Estimates from a network trained on simulations for materials that may not exist (not first-principles results):

ML-r2SCAN+rVV10 run on BaAuScTe3 (P21/m) finished: electron effective mass = 0.45 m₀